Estimated by a model fitted to DFT

3C-carborundum, complex formed by B replacing Si and Ga replacing C (B_Si–Ga_C) / ML-estimated HSE / pairing energy (positive if bound) for (B_Si-Ga_C)•• from B_Si× + Ga_C••: 2.45 eV
β-Ga2O3 (C2/m), P on O's site next to interstitial Li / ML-HSE / pairing energy (positive if bound) for (P_O-Li_i)•• from P_O• + Li_i•: -0.07 eV
alpha-quartz silicon(IV) oxide (P3221, No. 154), complex formed by F replacing O and an interstitial N atom (F_O–N_i) / estimated HSE / pairing energy (positive if bound) for (F_O-N_i)× from F_O• + N_i′: 3.73 eV
polar orthorhombic hafnium(IV) oxide (Pca21, No. 29), complex formed by C replacing O and an interstitial vanadium atom / ML-predicted HSE / pairing energy (positive if bound) for E_F at midgap: 2.35 eV
ceria (CeO2) (Fm-3m), Be on Ce's site next to interstitial K / ML-estimated HSE / pairing energy (positive if bound) for (Be_Ce-K_i)• from Be_Ce× + K_i•: 1.04 eV
beta-trisilicon tetranitride, complex formed by Ge replacing Si and an interstitial Be atom (Ge_Si–Be_i) / ML-predicted HSE / pairing energy (positive if bound) for neutral defects: 1.53 eV
ordered Hf0.5Zr0.5O2 (Pc, No. 7), complex formed by B replacing Zr and Ga replacing Zr (B_Zr–Ga_Zr), an ordered alloy / surrogate HSE / pairing energy (positive if bound) for Fermi level at the host's own trapped hole's level: 0.77 eV
3C-gallium monophosphide, complex formed by Sn replacing Ga and an interstitial Co atom (Sn_Ga–Co_i) / surrogate HSE / pairing energy (positive if bound) for (Sn_Ga-Co_i)× from Sn_Ga• + Co_i′: 0.51 eV
alpha-aluminum(III) oxide, complex formed by Be replacing Al and Zn replacing Al (Be_Al–Zn_Al) / ML-HSE / pairing energy (positive if bound) for (Be_Al-Zn_Al)′ from Be_Al× + Zn_Al′: 0.27 eV
tungstenite (tungsten(IV) sulfide) (P63/mmc, No. 194), complex formed by Be replacing W and Fe replacing W (Be_W–Fe_W) / ML-predicted HSE / pairing energy (positive if bound) for (Be_W-Fe_W)′ from Be_W′ + Fe_W×: 0.31 eV
wurtzite gallium mononitride, complex formed by C replacing Ga and the Ga self-interstitial (C_Ga–Ga_i) / ML-HSE / pairing energy (positive if bound) for (C_Ga-Ga_i)× from C_Ga• + Ga_i• + 2 e⁻: 4.29 eV
MgO (Fm-3m), Y on Mg's site next to Zr on Mg's site / ML-predicted HSE / pairing energy (positive if bound) for (Y_Mg-Zr_Mg)• from Y_Mg• + Zr_Mg×: 0.35 eV
hexagonal La2O3 (P-3m1), As on O's site next to Y on La's site / ML-estimated HSE / pairing energy (positive if bound) for (As_O-Y_La)••• from As_O••• + Y_La×: 0.59 eV
tetragonal rutile tin(IV) oxide, complex formed by S replacing O and Te replacing O (S_O–Te_O) / estimated HSE / pairing energy (positive if bound) for (S_O-Te_O)× from S_O× + Te_O×: 0.47 eV
diamond (carbon), complex formed by a substitutional Si impurity and an interstitial Be atom (Si_C–Be_i) / ML-estimated HSE / pairing energy (positive if bound) for neutral defects: 0.08 eV
zinc-blende indium monophosphide, complex formed by an interstitial Be atom and an interstitial Co atom (Be_i–Co_i) / ML-estimated HSE / pairing energy (positive if bound) for neutral defects: 0.47 eV
B4 zinc monoxide, complex formed by Be replacing Zn and Mg replacing Zn (Be_Zn–Mg_Zn) / surrogate HSE / pairing energy (positive if bound) for neutral defects: -0.01 eV
zircon-type ZrSiO4, complex formed by an interstitial C atom and an interstitial vanadium atom / ML-estimated HSE / pairing energy (positive if bound) for (C_i-vanadium_i)′′ from C_i′′ + vanadium_i×: 1.62 eV
2H-tungsten(IV) selenide, complex formed by Ca replacing W and an interstitial Na atom (Ca_W–Na_i) / surrogate HSE / pairing energy (positive if bound) for (Ca_W-Na_i)× from Ca_W′ + Na_i•: 0.64 eV
h-boron nitride, complex formed by Li replacing B and an interstitial O atom (Li_B–O_i) / ML-estimated HSE / pairing energy (positive if bound) for (Li_B-O_i)′ from Li_B′ + O_i×: 2.4 eV
diamond-cubic germanium (Fd-3m, No. 227), complex formed by an interstitial F atom and an interstitial Ni atom (F_i–Ni_i) / ML-predicted HSE / pairing energy (positive if bound) for neutral defects: 0.27 eV
monoclinic zirconium(IV) oxide, complex formed by Al replacing Zr and an interstitial K atom (Al_Zr–K_i) / ML-HSE / pairing energy (positive if bound) for (Al_Zr-K_i)× from Al_Zr′ + K_i•: 0.97 eV
zinc-blende CdTe (F-43m), Be on Cd's site next to Na on Cd's site / ML-HSE / pairing energy (positive if bound) for (Be_Cd-Na_Cd)′ from Be_Cd× + Na_Cd′: 0.13 eV
argutite (germanium(IV) oxide), complex formed by Sn replacing Ge and an interstitial vanadium atom / ML-estimated HSE / pairing energy (positive if bound) for neutral defects: 0.17 eV
alpha-calcium difluoride, complex formed by Ag replacing Ca and P replacing F (Ag_Ca–P_F) / ML-estimated HSE / pairing energy (positive if bound) for neutral defects: 3.54 eV
indium gallium zinc oxide (P2/m, No. 10), complex formed by B replacing In and a vacant Zn site (B_In–Va_Zn), an ordered alloy / surrogate HSE / pairing energy (positive if bound) for (B_In-Va_Zn)′ from B_In× + Va_Zn′: 0.56 eV
2H-moly disulfide (P63/mmc, No. 194), complex formed by Be replacing Mo and Cl replacing S (Be_Mo–Cl_S) / ML-predicted HSE / pairing energy (positive if bound) for (Be_Mo-Cl_S)′′ from Be_Mo′′ + Cl_S×: 1.69 eV
elemental silicon-I, complex formed by a substitutional Be impurity and an interstitial Co atom (Be_Si–Co_i) / estimated HSE / pairing energy (positive if bound) for (Be_Si-Co_i)′ from Be_Si′′ + Co_i•: 1.15 eV
wurtzite beryllium monoxide, complex formed by Hf replacing Be and Y replacing Be (Hf_Be–Y_Be) / ML-predicted HSE / pairing energy (positive if bound) for (Hf_Be-Y_Be)′′ from Hf_Be′ + Y_Be′: 1.99 eV
tetragonal SrTiO3 (I4/mcm), Ag on Sr's site next to F on O's site / ML-estimated HSE / pairing energy (positive if bound) for E_F at midgap: 0.08 eV
CuAu-I ordered InGaAs2 (P-4m2), Mn on Ga's site next to interstitial Na, an ordered alloy / ML-estimated HSE / pairing energy (positive if bound) for neutral defects: 0.9 eV
rutile TiO2 (P42/mnm), F on O's site next to interstitial Cu / ML-HSE / pairing energy (positive if bound) for (F_O-Cu_i)•• from F_O• + Cu_i•: 0.03 eV